formula & symmetry & case & method & migration barrier [eV] \\
\hline
K$_4$La$_3$S$_8$Sc & R-3m & K diffusion via vacancies, ion charge: 1, path: the easiest & ML-HSE06 on a learned potential's paths & 0.76 \\
Br$_3$Cl$_3$ORb$_8$ & R-3 & Cl diffusion via vacancies, ion charge: 2, path: the easiest & ML-r2SCAN+rVV10 on a learned potential's paths & 0.96 \\
BaCO3 & Pnma & Ba migration by the interstitial mechanism, charge: 2, path: the easiest & ML-HSE06 on a learned potential's paths & 0.51 \\
Zn2SnO4 & P4122 & Zn migration by the vacancy mechanism, charge: 2, path: the easiest & ML-HSE06 on a learned potential's paths & 0.33 \\